Estimated by a model fitted to DFT

Compound  Method  Remark  Result
Pmn2₁ Cu₂MgSiS₄(110)/Fm-3m BaS(100) interface  estimated r²SCAN+rVV10  -  work of separation (WoS) 0.5 J/m²
P-6m2 WC(11-20) on P4/nmm AgLaOS(001)  estimated r²SCAN+rVV10  this method failed a lab check: work of separation  work of separation (WoS) 2.15 J/m²
Im-3m K(110) on P-3m1 MgAl2C2(0001)  estimated r²SCAN+rVV10  this method failed a lab check: work of separation  work of separation (WoS) 0.3 J/m²
P6/mmm YbSi₂(10-11)/P6₃/mmc Hf(0001) interface  estimated r²SCAN+rVV10  -  work of separation (WoS) 3.23 J/m²
R-3m RbErS₂(0001)/R-3m RbSmO₂(10-14) interface  estimated r²SCAN+rVV10  -  work of separation (WoS) 0.24 J/m²
P6₃/mmc Zr(10-10)/P6₃/mmc CuS(0001) interface  estimated r²SCAN+rVV10  -  work of separation (WoS) 4.11 J/m²
Fddd TiSi2(010) on Pm-3m BaMoO3(111)  estimated r²SCAN+rVV10  -  work of separation (WoS) 2.83 J/m²
MoO₃(100)–Bi(0001) interface  estimated r²SCAN+rVV10  this method failed a lab check: a work of adhesion's change between two substrates  interfacial cleavage energy 0.52 J/m²
Pa-3 PdAs₂(100)/F-43m AlSb(110) interface  estimated r²SCAN+rVV10  this method failed a lab check: work of separation  work of separation (WoS) 1.08 J/m²
I4/mmm MoSi2(001) on I41md TaAs(001)  estimated r²SCAN+rVV10  -  work of separation (WoS) 4.41 J/m²
Fm-3m Cu(100)/Pca2₁ CoAsS(010) interface  estimated r²SCAN+rVV10  this method failed a lab check: work of separation  work of separation (WoS) 1.9 J/m²
Im-3m W(111)/R-3m RbTmO₂(0001) interface  estimated r²SCAN+rVV10  this method failed a lab check: work of separation  work of separation (WoS) 0.42 J/m²
C2/m BaBiO₃(010)/P4₂/nmc ZrO₂(100) interface  estimated r²SCAN+rVV10  -  work of separation (WoS) 1.91 J/m²
P63/mmc Ta3AlC2(0001) on Fm-3m K2O(111)  estimated r²SCAN+rVV10  this method failed a lab check: work of separation  work of separation (WoS) 0.86 J/m²
Pd(111) on TiSi(210) (FeB structure)  estimated r²SCAN+rVV10  this method has passed no lab check, and failed one on pairs that react  interfacial cleavage energy 4.13 J/m²
P2₁2₁2₁ BaGeO₃(001)/R3m GeTe(11-20) interface  estimated r²SCAN+rVV10  -  work of separation (WoS) 0.45 J/m²
C2/m As2Te3(001) on Pnma SrCaSi(001)  estimated r²SCAN+rVV10  -  work of separation (WoS) 1.44 J/m²
P6/mmm ThIr₅(0001)/F-43m YNiSb(110) interface  estimated r²SCAN+rVV10  this method failed a lab check: work of separation  work of separation (WoS) 3.68 J/m²
Fm-3m HgPo(110)/Fm-3m CaSe(100) interface  estimated r²SCAN+rVV10  this method failed a lab check: work of separation  work of separation (WoS) 0.49 J/m²
AgMg(110) on Hf-ended HfB2(0001) (aluminium diboride structure)  estimated r²SCAN+rVV10  this method has passed no lab check, and failed one on pairs that react  interfacial cleavage energy 3.01 J/m²
CuAu(101) on Ta2O5(110) (B-type pentoxide structure)  estimated r²SCAN+rVV10  this method failed a lab check: a work of adhesion's change between two substrates  interfacial cleavage energy 0.85 J/m²
Fm-3m Cu(111)/Fm-3m MgO(100) interface  estimated r²SCAN+rVV10  this method failed a lab check: work of separation  work of separation (WoS) 0.81 J/m²
I4/mcm Hf₂Si(001)/Pm-3n V₃Ge(100) interface  estimated r²SCAN+rVV10  -  work of separation (WoS) 4.43 J/m²
Mg-terminated KMgF₃(001)–Tl(0001) interface  estimated r²SCAN+rVV10  this method failed a lab check: a work of adhesion's change between two substrates  interfacial cleavage energy 0.33 J/m²
Pm-3m RbGeI₃(110)/R-3m RbErO₂(0001) interface  estimated r²SCAN+rVV10  -  work of separation (WoS) 0.26 J/m²
NiSi(210)–Li(110) interface  estimated r²SCAN+rVV10  this method has passed no lab check, and failed one on pairs that react  interfacial cleavage energy 2.4 J/m²
C2/m TaSb2(20-1) on Fm-3m MgO(100)  estimated r²SCAN+rVV10  this method failed a lab check: work of separation  work of separation (WoS) 0.49 J/m²
Im-3m Ta(110) on P-3m1 SrZn2As2(0001)  estimated r²SCAN+rVV10  this method failed a lab check: work of separation  work of separation (WoS) 2.4 J/m²
Pnma BaCO₃(001)/P2₁/m ZrS₃(001) interface  estimated r²SCAN+rVV10  -  work of separation (WoS) 0.3 J/m²
P2₁/c MoO₂(10-1)/Fm-3m Co(111) interface  estimated r²SCAN+rVV10  -  work of separation (WoS) 2.09 J/m²
Pa-3 CuS2(100) on Fd-3m CoAl2O4(100)  estimated r²SCAN+rVV10  this method failed a lab check: work of separation  work of separation (WoS) 1.09 J/m²
Fm-3m Ag(111) on I4/mmm Na4OI2(001)  estimated r²SCAN+rVV10  this method failed a lab check: work of separation  work of separation (WoS) 0.38 J/m²